# Surrogate-model predictions for known or invented materials (not calculations)

We ran ML-r2SCAN on sodium aluminum dioxide in P4_12_12, No. 92 and found that its predicted band gap is 4.50 eV.

We ran ML-r2SCAN on Na2BaMgI6 in R3, No. 146 and found that its shear modulus is 6.0 GPa.

When a (001)-oriented Cs3CaCd2Br9 surface in Pnma, No. 62 is calculated with ML-r2SCAN+rVV10, the surface energy is 0.27 J/m².

When hexagonal TlInS2(0001) grown on cubic Cu3NbSe4(100) is calculated with ML-r2SCAN+rVV10 with HSE06 band edges, the valence offset (film less substrate) is 0.89 eV.

We ran ML-r2SCAN+rVV10 on a (100)-oriented CaSc2Se4 surface in Pn-3, No. 201 and found that its surface energy is 0.66 J/m².

We ran ML-r2SCAN+rVV10 with HSE06 band edges on a body-centered cubic Li(110)/cubic RuS2(100) Schottky contact (remark: this method failed a lab check) and found that its electron barrier is 0.10 eV.

We ran ML-HSE06 + spin-orbit coupling on AlGaAs (6.25% Al)/AlAsP (81.25% P), coherently strained to (001)-oriented GaAs (remark: this method failed a lab check) and found that its electron barrier from the first layer into the second is -0.30 eV.

We ran ML-r2SCAN+rVV10 on arsenic anhydride in Cmcm, No. 63 (remark: without LO-TO splitting) and found that its highest zone-center phonon frequency is 1005 cm⁻¹.